Machine-learning estimates, not calculations

a Mo2B(001)/BaWO4(001) stack was studied in surrogate r²SCAN+rVV10 (remark: this method failed a lab check: work of separation), where its work of separation equals 1.54 J/m².